A fitted model's guesses for materials that may not exist (not simulated directly).

When Nd₁₂Ge₁₁Se₃₂S in P2₁/c is calculated with ML-r²SCAN, the electronic part of the relative permittivity at the r²SCAN level is 9.0.
We ran ML-HSE on RbScAs2SeS6 in C2 and found that its predicted bandgap is 2.55 eV.
We ran ML-r²SCAN on TaMo₇ in P6̄m2 (remark: without LO-TO splitting) and found that its top zone-centre optical mode is 269 1/cm.
When the (112̄0) surface of BaThSi₃O₉ in P6̄c2 is calculated with ML-r²SCAN, the ionization energy is 6.16 eV.
We ran ML-r²SCAN+rVV10 with HSE06 band edges on the MgAl₂O₄(001)–Hf(0001) interface and found that its electron barrier height is 2.32 eV.
When amorphous zirconium barium oxide (Ba/(Zr+Ba) = 0.33) is calculated with ML-r²SCAN (remark: a learned potential made the glass), the static relative permittivity εr is 18.9.
We ran ML-HSE on the (110) surface of Sr₂CaTeO₆ in P2/c (from the bulk band edges) and found that its ionization energy is 5.57 eV.
We ran ML-r²SCANh on a neutral S vacancy in GeCdS2 in R-3m (S-rich) and found that its energy of formation is 2.20 eV.
When Er₂Pu₃O₁₀(SeO₃)₂·H₂O in P2₁/m is calculated with ML-r²SCAN, the electron effective mass is 19.5 mₑ.
We ran ML-r²SCAN on a stack with Nb oxide between amorphous SiO₂ and amorphous HfO₂ at a coverage of 10.9×10¹⁴ cations/cm² (remark: a learned potential made the glass; this method failed a lab check; the HfO2 is largely crystalline) and found that its ΔVth is -0.238 V.
We ran ML-r²SCAN+U on a neutral missing O atom in SrLaFeNbO₆ in Pc (O-rich chemical potentials) and found that its energy of formation is 6.06 eV.
When a Nb atom occupying a Hf lattice site in Hf₃GeO₈ in P4̄3m is calculated with ML-r²SCAN with HSE06 band edges (remark: further charges may be stable), the charge-state transition level (−1/0) referenced to the VBM is 4.83 eV.